{"compound": "Ti₂Cu₃/ZnO(0001) Schottky junction", "method": "ML-r²SCAN with HSE06 band edges", "remark": "this method failed a lab check", "Schottky barrier to the conduction band [eV]": -0.70}
{"compound": "Ti₅Ge₃/3C-SiC(100) Schottky junction", "method": "ML-r²SCAN with HSE06 band edges", "remark": "this method failed a lab check", "Schottky barrier to the conduction band [eV]": 0.37}
{"compound": "Hf₅Si₃/InGaAs₂(001) Schottky junction", "method": "ML-r²SCAN with HSE06 band edges", "remark": "this method failed a lab check", "Schottky barrier to the conduction band [eV]": -0.05}
{"compound": "MgGa₂/4H-SiC(0001) Schottky junction", "method": "ML-r²SCAN with HSE06 band edges", "remark": "this method failed a lab check", "Schottky barrier to the conduction band [eV]": 1.39}